Surrogate-model predictions

2H-MoS2, nearest-neighbour configuration of an extra Fe atom between lattice sites and As on the S sublattice / ML-estimated HSE06 / binding energy (positive if they attract) (As_S(-1) + Fe_i(+2) → As_S–Fe_i(+1)): 1.18 eV
zinc-blende SiGe (space group F-43m), interstitial N atom and Y substituting for Ge side by side, an ordered alloy / ML-predicted HSE06 / charge-neutral pair binding energy: 1.1 eV
monoclinic ZrO2 (space group P21/c), empty Zr lattice site and Cr at an interstitial site side by side / surrogate HSE06 / stabilization energy of the pair in v_Zr(-2) + Cr_i(+2) → v_Zr–Cr_i(0): 4.63 eV
baddeleyite-type HfO2, Li on Hf's site next to Lu on Hf's site / ML-predicted HSE06 (remark: shallow levels aren't counted) / transition level above valence band (0/-1): 1.06 eV
La2O3 (space group P-3m1), Se migration by the vacancy mechanism, hexagonal, on O's site, paired with a vacancy of O, charge +2 / ML-r2SCAN / rate-limiting migration barrier: 1.91 eV
2H-AlN, nearest-neighbor pair of interstitial beryllium and carbon replacing an aluminum atom / ML-estimated HSE06 / binding energy when E_F lies at mid-gap: 1.29 eV
alpha-Al2O3, Zr in place of one Al atom next to a Fe atom at an interstitial site / estimated HSE06 (remark: shallow levels aren't counted) / transition level above valence band (+3/+2): 2.61 eV
zinc-blende GaP, first-neighbour pair formed by Ti occupying one Ga site and H at an interstitial site / estimated HSE06 (remark: shallow levels aren't counted) / transition level above valence band (+2/+1): 0.44 eV